{"compound": "Fr4Br3Cl", "space_group": "Pm-3m", "method": "ML-r²SCAN + SOC", "conduction band spin-splitting energy [meV]": 0.0}
{"compound": "C12H8Br2N2O2", "space_group": "P21/c", "method": "ML-r²SCAN + SOC", "conduction band spin-splitting energy [meV]": 0.0}
{"compound": "K(NH3)2Cl", "space_group": "C2/c, no. 15", "method": "ML-r²SCAN + SOC", "conduction band spin-splitting energy [meV]": 0.0}
{"compound": "K3Tl3MnF8", "space_group": "R-3m, no. 166", "method": "ML-r²SCAN + SOC", "conduction band spin-splitting energy [meV]": 0.0}
{"compound": "CoV3O9", "space_group": "P-1", "method": "ML-r²SCAN + SOC", "conduction band spin-splitting energy [meV]": 0.0}
{"compound": "Ba2AcNbO6", "space_group": "R-3, no. 148", "method": "ML-r²SCAN + SOC", "conduction band spin-splitting energy [meV]": 0.0}
{"compound": "La3SiN4F", "space_group": "Pbam, no. 55", "method": "ML-r²SCAN + SOC", "conduction band spin-splitting energy [meV]": 0.0}
{"compound": "Ba2YAlS5", "space_group": "Cmc2_1, no. 36", "method": "ML-r²SCAN + SOC", "conduction band spin-splitting energy [meV]": 0.0}